Output of a DFT surrogate for materials that may not exist:

When monoclinic Si8Te15IrAu7 [No. 10] is calculated with ML-r2SCAN and r2SCAN+rVV10, the electronic permittivity is 12.6.
We ran ML-r2SCAN+rVV10 on Sb and Te on each other's sites in Sb2Te2S [R-3m] (charge: 0) and found that its energy to exchange two nearby atoms is 1.09 eV.
We ran ML-r2SCAN meta-GGA on rhombohedral SiSn2N4 [No. 148] and found that its electronic permittivity by r2SCAN is 5.31.
When ZrSi (111) deposited on Cu (111) is calculated with ML-r2SCAN+rVV10 (remark: this method failed a lab check), the work of separation is 3.03 J/m².
When orthorhombic Zn2Mg2Sr3Ge2 [No. 51] is calculated with ML-r2SCAN meta-GGA, the estimated band gap is 0.00 eV.
We ran ML-r2SCAN+rVV10 on the (1 0 0) facet of orthorhombic SnSr2S4 [No. 40] (from the bulk band edges) and found that its ionization potential is 5.23 eV.
When substitutional Cu on the In site in monoclinic In2Sr4Te2Se5 [No. 15] is calculated with an ML model of the study of a defect (r2SCAN+rVV10, against HSE06's band edges, with one trapped carrier's self-interaction removed) (remark: further charges may be stable), the defect's formation energy in mid-gap, under the growth that favours it is 0.69 eV.
We ran ML-r2SCAN meta-GGA on Mo3Cr on amorphous Al2O3 (remark: a learned potential made the glass; this method failed a lab check) and found that its effective work function is 3.96 eV.
We ran ML-HSE06 on a learned potential's paths on Te migration by the vacancy mechanism in Hf(TeO3)2 [R-3] (charge: 2, path: the easiest) and found that its migration barrier is 1.47 eV.
When substitutional N on the O site in cubic ordered Mg0.75Zn0.25O [No. 215] (in the growth that favours it most) is calculated with ML-r2SCAN with HSE06 band edges (remark: further charges may be stable), the formation energy with Fermi level in mid gap is 3.34 eV.
We ran ML-DD-RSH-CAM on Bi on S's site in Sc3BiS6 [R3] (remark: further charges may be stable) and found that its transition level above valence band (+1/0) is 1.23 eV.
We ran ML-HSE06 hybrid DFT on Se on La's site in LaAgSe2 [P-421m] (remark: further charges may be stable) and found that its transition level above valence band (+1/0) is 0.49 eV.
We ran ML-r2SCAN+rVV10 on the (0 0 1) facet of orthorhombic indium monobromide [No. 57] and found that its surface energy is 0.24 J/m2.
We ran ML-r2SCAN meta-GGA on rhombohedral WMoMgHf3N6 [No. 166] and found that its bulk modulus is 270 GPa.
We ran an ML model of the study of adsorption in HSE06 (starting from r2SCAN+rVV10's structures) on the (103) surface of SrCa2GeI2 [F222] and found that its adsorption energy of CO by HSE06 is -0.79 eV.
We ran ML-r2SCAN meta-GGA on monoclinic Ca2HgCs2Te3S [No. 5] (temperature: 300) and found that its mean lattice thermal conductivity with one isotope of each element at 300 K by the Boltzmann equation in r2SCAN is 0.38 W/(m K).
When triclinic Ge2SnO5 [No. 2] is calculated with ML-r2SCAN+U, the estimated band gap is 2.19 eV.
When amorphous Ta0.47Zr0.32Hf0.21O2.235 is calculated with ML-r2SCAN+rVV10 (remark: a learned potential made the glass), the Young's modulus is 116 GPa.
We ran ML-r2SCAN+rVV10 on single-layer HfSe2 supported on Co (10-10) and found that its unrelaxed work of separation is 1.08 J/m².
We ran ML-r2SCAN+rVV10 on AuInSe2 [Cc] and found that its mean linear thermal expansion at 300 K is 9.7 ppm/K.
We ran ML-RPBE on the (0001) facet of hexagonal MgPt8Ca2 [No. 187] and found that its adsorption energy of H by RPBE is -0.67 eV.
We ran ML-HSE06 + SOC on Ga0.875Al0.125As/In0.5625Ga0.4375P on InP(001) (remark: this method failed a lab check) and found that its electron barrier from the first layer into the second is 0.15 eV.
We ran ML-r2SCAN+rVV10 on the (0 1 0) facet of monoclinic Cu2PtSr8 [No. 12] and found that its work function is 2.61 eV.
When monoclinic InPaAc3K2S8 [No. 5] is calculated with ML-r2SCAN+rVV10, the electron effective mass is 5.1 m_e.